Machine-learning estimates, not calculations

At the ML-estimated HSE06 level, B on C's site next to interstitial F in 4H-SiC [P63mc] (remark: shallow levels aren't counted) shows an energy of the +1/0 transition above the valence band top of 0.87 eV. According to ML-estimated HSE06, Ag on Al's site next to Mg on Al's site in theta-Al2O3 (remark: shallow levels aren't counted) has a transition level for -1/-2 relative to the VBM of 1.86 eV. According to surrogate HSE06, W on the Ge site next to a Na_i interstitial in quartz-type GeO2 (remark: shallow levels aren't counted) has a position of the +3/+2 level above the VBM of 2.21 eV. At the ML-DFT-HSE06 level, the complex formed by vanadium in an interstitial position and substitutional Ga in diamond-cubic Ge (remark: shallow levels aren't counted) shows a (+/0) donor level above the valence band of 0.56 eV. According to estimated HSE06, Al on Zr's site next to Cd on Hf's site in Hf0.5Zr0.5O2 in hafnia's polar orthorhombic form, with Hf and Zr in alternate (001) planes (remark: shallow levels aren't counted) has a -1/-3 ionization level above the VBM of 1.63 eV. According to ML-estimated HSE06, P on O's site next to Sc on Y's site in cubic Y2O3 [Ia-3] (remark: shallow levels aren't counted) has a thermodynamic charge transition level (0/-1) from the valence band of 2.82 eV. At the ML-estimated HSE06 level, Mg on the Ti sublattice and the Sn_Ti substitutional defect on neighbouring sites in anatase TiO2 [I41/amd] (remark: shallow levels aren't counted) shows a ε(0/-2) − E_V of 1.18 eV. According to estimated HSE06, La at a Hf site next to a K atom at an interstitial site in monoclinic HfO2 (remark: shallow levels aren't counted) has a +1/0 level relative to the VBM of 0.59 eV.